Estimated by a model fitted to DFT

When rhombohedral perovskite LaCuO3(01-12) grown on tetragonal In2S3(001) is calculated with ML-r²SCAN+rVV10 (remark: this method failed a lab check: work of separation), the work of separation is 1.29 J/m².
We ran ML-r²SCAN+rVV10 on body-centered cubic Li(100) grown on hexagonal TaSi2(0001) and found that its work of separation is 1.95 J/m².
When cubic ZrRu(100) grown on orthorhombic SrSn(111) is calculated with ML-r²SCAN+rVV10, the work of separation is 3.12 J/m².
When C2/m Ni3Sn4(001) on I4/mmm TaNi2(112) is calculated with ML-r²SCAN+rVV10, the work of separation is 3.12 J/m².
When hexagonal Tc(10-11) grown on fcc Cu(110) is calculated with ML-r²SCAN+rVV10, the work of separation is 3.93 J/m².
When TiO2(101) [P4_2/mnm] grown on rhombohedral KSmS2(0001) is calculated with ML-r²SCAN+rVV10, the work of separation is 0.28 J/m².
We ran ML-r²SCAN+rVV10 on hexagonal PtSb(10-10) grown on monoclinic TaSe3(001) and found that its work of separation is 0.49 J/m².
We ran ML-r²SCAN+rVV10 on tetragonal CuAl2(211) grown on tetragonal TaP(103) and found that its work of separation is 2.19 J/m².
When Fm-3m Ni(110) on Pm-3m CoAl(111) is calculated with ML-r²SCAN+rVV10, the work of separation is 5.06 J/m².
We ran ML-r²SCAN+rVV10 on monoclinic Ni5Ge3(100) grown on GaSe(0001) [P6_3/mmc] (remark: this method failed a lab check: work of separation) and found that its work of separation is 0.72 J/m².
When zinc-blende BN(100) grown on orthorhombic GeS(001) is calculated with ML-r²SCAN+rVV10, the work of separation is 1.97 J/m².
We ran ML-r²SCAN+rVV10 on hexagonal Re(10-11) grown on tetragonal CuInS2(110) (remark: this method failed a lab check: work of separation) and found that its work of separation is 2.99 J/m².
When P-6m2 TaN(11-20) on Im-3m Ta(110) is calculated with ML-r²SCAN+rVV10, the work of separation is 4.43 J/m².
When hexagonal Hf2S(10-10) grown on cubic LaSn3(111) is calculated with ML-r²SCAN+rVV10, the work of separation is 2.01 J/m².
We ran ML-r²SCAN+rVV10 on anti-ThCr2Si2-type Gd2BiO2(001) grown on cubic TlBr(110) (remark: this method failed a lab check: work of separation) and found that its work of separation is 1.58 J/m².
We ran ML-r²SCAN+rVV10 on C49 ZrSi2(021) grown on cubic YMg(110) and found that its work of separation is 2.96 J/m².
When β-Co(100) grown on tetragonal NbPd3(001) is calculated with ML-r²SCAN+rVV10, the work of separation is 4.92 J/m².
When tetragonal LaOBr(001) grown on rhombohedral RbSmS2(0001) is calculated with ML-r²SCAN+rVV10, the work of separation is 0.18 J/m².
We ran ML-r²SCAN+rVV10 on P-Ti3AlC(100) grown on cubic ScAs(100) and found that its work of separation is 2.05 J/m².
We ran ML-r²SCAN+rVV10 on hexagonal La(0001) grown on cubic ZnS(111)A (remark: this method failed a lab check: work of separation) and found that its work of separation is 1.67 J/m².
When P-31c Ti3O(10-10) on R-3m Ti5Al2C3(0001) is calculated with ML-r²SCAN+rVV10, the work of separation is 3.48 J/m².
When Mn5Si3-type Ti5Si3(0001) grown on rhombohedral NaTmS2(0001) is calculated with ML-r²SCAN+rVV10 (remark: this method failed a lab check: work of separation), the work of separation is 1.52 J/m².
We ran ML-r²SCAN+rVV10 on hexagonal Nb3S4(10-10) grown on orthorhombic Ti9Se2(010) and found that its work of separation is 1.76 J/m².
When hexagonal WC(10-11) grown on tetragonal SrAu2O4(112) is calculated with ML-r²SCAN+rVV10 (remark: this method failed a lab check: work of separation), the work of separation is 4.27 J/m².
We ran ML-r²SCAN+rVV10 on cubic Ir(111) grown on orthorhombic InOF(011) (remark: this method failed a lab check: work of separation) and found that its work of separation is 1.27 J/m².
We ran ML-r²SCAN+rVV10 on hexagonal close-packed Lu(0001) grown on cubic InP(100) (remark: this method failed a lab check: work of separation) and found that its work of separation is 3.07 J/m².
We ran ML-r²SCAN+rVV10 on tetragonal MoO2(100) grown on cubic LiBr(100) (remark: this method failed a lab check: work of separation) and found that its work of separation is 0.19 J/m².
We ran ML-r²SCAN+rVV10 on rutile-type IrO2(110) grown on cubic Laves phase LuIr2(110) and found that its work of separation is 3.54 J/m².
When hexagonal WB2(0001) grown on hexagonal WC(10-11) is calculated with ML-r²SCAN+rVV10, the work of separation is 5.46 J/m².
We ran ML-r²SCAN+rVV10 on the Ni2Si(210)–Pd(001) interface (remark: this method has passed no lab check, and failed one on pairs that react) and found that its work of separation is 4.15 J/m².
We ran ML-r²SCAN+rVV10 on Fm-3m SrF2(111) on Cmcm InI(010) and found that its work of separation is 0.23 J/m².
We ran ML-r²SCAN+rVV10 on hexagonal Ta4AlC3(0001) grown on monoclinic Ni3Sn4(001) and found that its work of separation is 3.52 J/m².